Estimates, from a fitted model

Columns: ML-estimated lattice constant a [Å]; ML-estimated formation enthalpy [eV per atom]; ML-estimated thermal conductivity [W/(m K)]; ML-estimated shear modulus [gigapascals]; ML-estimated melting point [K]
LaLiF4 (Fm-3m): 5.388, -4.07, 4.23, 33.3, 1201
hexagonal GdNiSe (No. 189): 5.056, -1.18, 5.2, 37.6, 1674
tetragonal potassium chromium fluoride KCrF₄ (No. 129): 5.856, -3.09, 2.41, 30.0, 1272
cubic cobalt aluminum oxide Co₀.₉Al₂.₁O₄ (No. 227): 7.91, -2.95, 9.0, 105, 2237
cubic Cs₂BiO₀.₇₉Cl₅.₂₁ (No. 225): 10.88, -1.54, 0.361, 6.2, 678
tetragonal FeGdGeH (No. 129): 4.093, -0.60, 3.74, 52, 1413
tetragonal silver zinc indium selenide AgZn₂InSe₄ (No. 121): 5.885, -0.64, 1.84, 20.7, 1326
tetragonal yttrium iron palladium antimonide Y₂FePdSb₂ (No. 122): 6.98, -0.89, 3.01, 42.5, 1542
AlW3 (Pm-3n): 4.927, -0.09, 32.7, 153, 2662
tetragonal Sr₂MnGaO₄.₄₈F₁.₅₂ (No. 123): 4.141, -2.85, 2.65, 62, 1706
rhombohedral sodium cerium oxide Na₈CeO₆ (No. 148): 6.88, -2.02, 3.56, 34.5, 1275
tetragonal silver cesium cobalt oxide Ag₄Cs₂Co₂O₅ (No. 136): 7.15, -0.86, 0.81, 13.9, 1052
rhombohedral AsInTeZn (No. 160): 4.324, -0.43, 4.67, 25.4, 1270
tetragonal magnesium cadmium zinc sulfide MgCd₂ZnS₄ (No. 82): 5.636, -1.05, 3.80, 21.2, 1527
cubic GeIrLa (No. 198): 6.32, -0.90, 5.8, 24.4, 1841
cubic intermetallic DyAl₃ (No. 221): 4.309, -0.45, 57, 58, 1668